These calculated values have been blurred a little, so none is exact

{"formula": "monoclinic ZrO2", "sg": "P21/c", "case": "Sr on Zr's site next to Ti on Zr's site", "xc": "approximate HSE06", "binding energy for E_F pinned at mid-gap [eV]": 0.48}
{"formula": "α-Al2O3", "case": "C_Al-Ga_Al complex", "xc": "approximate HSE06", "remark": "C_Al–Ga_Al(-5) can rearrange into a lower defect; C_Al–Ga_Al(-5) has rearranged away from the named sites; the host may rearrange around C_Al–Ga_Al(-5); some electrons of C_Al–Ga_Al(-5) may be the host's own; C_Al–Ga_Al(-5) may not be converged; the host may rearrange around C_Al(-3); some electrons of Ga_Al(-2) may be the host's own", "energy gain upon C_Al(-3) + Ga_Al(-2) → C_Al–Ga_Al(-5) [eV]": 1.41}
{"formula": "3C-SiC", "case": "B on the C site next to N in place of one C atom", "xc": "approximate HSE06", "ε(+1/0) referenced to the valence band edge [eV]": 0.09}
{"formula": "rutile TiO2", "sg": "P42/mnm", "case": "nearest-neighbor pair of a F_O substitution and substitutional Al on the Ti sublattice", "xc": "approximate HSE06", "remark": "sensitive to the host's soft mode", "association energy for Al_Ti(0) + F_O(+1) → Al_Ti–F_O(+1) [eV]": 0.19}
{"formula": "wurtzite AlN", "case": "Ga atom occupying an Al site paired with Y at an Al site", "xc": "approximate HSE06", "remark": "at or just beyond a band edge in HSE06", "thermodynamic charge transition level (0/-1) from the valence band [eV]": 5.89}
{"formula": "HfO2", "sg": "Pca21", "case": "nearest-neighbor pair of Ti at a Hf site and a Sr atom occupying a Hf site", "xc": "approximate HSE06", "-3/-4 level, VBM-referenced [eV]": 6.1}
{"formula": "silicon", "case": "Ga_Si-V_Si pair", "xc": "approximate HSE06", "remark": "the host may rearrange around v_Si(-2)", "binding energy when E_F lies at the conduction band's bottom [eV]": 0.31}
{"formula": "germanium", "case": "N_Ge-P_Ge complex", "xc": "approximate HSE06", "binding energy (positive if they attract) (N_Ge(-1) + P_Ge(+1) → N_Ge–P_Ge(0)) [eV]": 1.23}
{"formula": "InGaZnO4", "sg": "P2/m", "case": "V_In vacancy, an ordered alloy", "xc": "approximate HSE06", "remark": "the host may rearrange around v_In(0)", "location of ε(0/-2) above the valence band edge [eV]": 0.99}
{"formula": "diamond (C)", "case": "Be at a site normally held by C with the C vacancy as its nearest neighbour", "xc": "approximate HSE06", "0/-1 thermodynamic level (from VBM) [eV]": 1.92}
{"formula": "monoclinic Ga2O3", "case": "first-neighbour pair formed by substitutional Fe on the Ga site and substitutional Zn on the Ga site", "xc": "approximate HSE06", "energy lowering upon pairing, Fe_Ga(0) + Zn_Ga(+1) → Fe_Ga–Zn_Ga(+1) [eV]": 0}
{"formula": "fluorite CaF2", "case": "Na on Ca's site next to Na on Ca's site", "xc": "approximate HSE06", "energy gain upon Na_Ca(0) + Na_Ca(0) → Na_Ca–Na_Ca(0) [eV]": 0.28}
{"formula": "fluorite-type NiSi2", "case": "Zn_Ni–V_Ni complex", "xc": "approximate r2SCAN", "remark": "In r2SCAN the search met a form with two or more host atoms on other elements' sites, 3.2 eV under the path's top", "kinetic barrier to long-range diffusion (in all three dimensions) [eV]": 3.67}
{"formula": "bixbyite In2O3", "case": "Hf_In-F_i complex", "xc": "approximate HSE06", "remark": "Hf_In–F_i can rearrange into a lower defect; F_i can rearrange into a lower defect", "binding energy of the 0 complex [eV]": 0.77}
{"formula": "rutile SnO2", "case": "interstitially diffusing Cl in charge state +1", "xc": "approximate r2SCAN", "long-range migration barrier (along [0 0 1]) [eV]": 0.77}
{"formula": "wurtzite GaN", "case": "vacancy on the Ga sublattice and substitutional Cd on the Ga site side by side", "xc": "approximate HSE06", "remark": "Cd_Ga–v_Ga(+2) can rearrange into a lower defect; the host may rearrange around Cd_Ga–v_Ga(+2); Cd_Ga–v_Ga can rearrange into a lower defect", "fixed-charge binding energy for Cd_Ga(+1) + v_Ga(+1) → Cd_Ga–v_Ga(+2) [eV]": 1.99}
{"formula": "2H-MoS2", "sg": "P63/mmc", "case": "carbon substituting for sulfur next to carbon replacing a sulfur atom", "xc": "approximate HSE06", "binding energy (positive if they attract) (C_S(-1) + C_S(0) → C_S–C_S(-1)) [eV]": 0.8}
{"formula": "zircon, ZrSiO4", "case": "O-site N with an adjacent O vacancy in the -1 charge state", "xc": "approximate r2SCAN", "remark": "At the highest saddle the closed shell isn't the lowest electronic state", "migration barrier (in all three dimensions) [eV]": 3.62}
{"formula": "α-quartz SiO2", "case": "Sn on Si's site next to interstitial Na", "xc": "approximate HSE06", "neutral binding energy [eV]": 2.96}
{"formula": "Hf0.5Zr0.5O2 in hafnia's polar orthorhombic form, with Hf and Zr in alternate (001) planes", "case": "1NN complex of the H interstitial with Ta occupying one Hf site", "xc": "approximate HSE06", "binding energy, neutral complex from neutral partners [eV]": 2.47}
{"formula": "GaAs", "sg": "F-43m", "case": "Ti interstitial in charge state +2, zinc-blende, unpaired electrons: 2", "xc": "approximate r2SCAN", "migration barrier (in all three dimensions) [eV]": 0.96}
{"formula": "MgO", "sg": "Fm-3m", "case": "Na_Mg–V_Mg pair carrying total charge -3, rock-salt", "xc": "approximate r2SCAN", "remark": "The guest and the vacancy have formal charges of one sign, so they may repel, and be kept together only by the definition", "migration barrier (in all three dimensions) [eV]": 2.54}
{"formula": "wurtzite ZnO", "case": "1NN complex of a single S atom replacing O with one Cu atom in place of a host Zn atom", "xc": "approximate HSE06", "remark": "Cu_Zn–S_O can rearrange into a lower defect", "E(+2/+1) − E_VBM [eV]": 0.24}
{"formula": "bulk 2H-WSe2", "case": "complex of O replacing a Se atom and a vacancy on the W site", "xc": "approximate HSE06", "distance of the -1/-2 level below the conduction band [eV]": 0.39}